Estimates for ideal, clean interfaces

ML-predicted r2SCAN+rVV10 gives Ir (111) bonded to Mo2N (100) (anti-anatase type) (remark: this method has passed no lab check, and failed one on pairs that react) an interfacial work of separation of 4.2 J/m^2.